Estimates, from a fitted model

compound | ML-estimated elastic constant C33 [GPa]
GeGa₃: 103
ordered H₂K₀.₅Li₀.₅N: 47.6
Ho₂Re₃Si₅: 295
Ca₂Nb: 51
KLi₃Tl: 25.0
VGe₂: 332
NaGaSe₂ [I-42d, no. 122]: 29.1
LaSiHg2IO5: 93
DyIrO₃: 299
HfCoF₆: 61
ordered Rb₁.₅Li₀.₅CrO₄: 50.0
Pb₀.₉₇In₀.₀₃: 62
AlN₀.₉₉O₀.₀₁: 383
YbCO₃ [R-3c, no. 167]: 149
CeAl₃Ge₂: 139
S₂Te: 67